Estimated by a model fitted to DFT

ML-estimated HSE06 predicts that Si on Hf's site next to interstitial Mn in HfZrO4 in Pc (an ordered alloy) (remark: shallow levels aren't counted) has a (-1/-2) thermodynamic transition level above the valence band edge of 5.12 eV.
surrogate HSE06 gives the Ti_{Hf}–Be_{i} complex in ferroelectric orthorhombic HfO2 a pairing energy for (Ti_{Hf}-Be_{i})^{-4} from Ti_{Hf}^{-2} + Be_{i}^{-2} (> 0 is attractive) of -0.09 eV.